Machine-learning estimates, not calculations

Compound; Symmetry; System; Functional; Pair binding energy ((Cu_i–Fe_i)[+5] from Cu_i[+2] + Fe_i[+3], positive means attraction) [eV]
monoclinic HfO2; P21/c; interstitial Cu next to interstitial Fe; ML-predicted HSE06; -0.98